ML-r²SCAN+rVV10 predicts that the (C_Te + Te_C) defect complex in cubic CTe in Fm3̄m (charge: 0) has a ΔE for site exchange of a nearby atom pair of 3.55 eV.

ML-r²SCAN predicts that the (Sb_Zn + Zn_Sb) defect complex in triclinic N₈O₁₆Sb₂Zn₃ in P1̄ (charge: 0) has a ΔE for site exchange of a nearby atom pair of 2.04 eV.

ML-r²SCAN+rVV10 predicts that Sr and Au on each other's sites in Sr8AuSb5 in I-4 (charge: 0) has a ΔE for site exchange of a nearby atom pair of 2.75 eV.

ML-r²SCAN gives the (Te_Ti + Ti_Te) defect complex in tetragonal O₅SrTeTi in P4/mmm (charge: 0) a ΔE for site exchange of a nearby atom pair of 1.74 eV.

ML-r²SCAN gives the (Ta_Al + Al_Ta) defect complex in rhombohedral Al₂Ge₂RhTaTi₃ in R3̄m (charge: 0) a ΔE for site exchange of a nearby atom pair of 1.14 eV.

ML-r²SCAN gives the (Sc_Mn + Mn_Sc) defect complex in tetragonal B₁₂CMn₄Sc₂Ta in P4/nmm (charge: 0) a ΔE for site exchange of a nearby atom pair of 2.71 eV.

ML-r²SCAN predicts that Mn and Ga on each other's sites in Mn2GaC in R3m (charge: 0) has a ΔE for site exchange of a nearby atom pair of 2.03 eV.

ML-r²SCAN predicts that the (Mg_Si + Si_Mg) defect complex in antifluorite Mg₂Si (charge: 0) has a ΔE for site exchange of a nearby atom pair of 4.33 eV.

ML-r²SCAN predicts that Au and Rh on each other's sites in RhAu in P-3m1 (charge: 0) has a ΔE for site exchange of a nearby atom pair of 0.32 eV.

ML-r²SCAN predicts that the (Sc_Gd + Gd_Sc) defect complex in triclinic CGd₃Hf₂O₁₄Rb₆Sc₃ in P1̄ (charge: 0) has a ΔE for site exchange of a nearby atom pair of -0.07 eV.

ML-r²SCAN gives Ca and Fe on each other's sites in Ca2Fe3B5 in C2 (charge: 0) a ΔE for site exchange of a nearby atom pair of 3.78 eV.

ML-r²SCAN predicts that the (La_Ru + Ru_La) defect complex in cubic Ca₄CuLa₆Ru₂₃ in Fm3̄m (charge: 0) has a ΔE for site exchange of a nearby atom pair of 2.11 eV.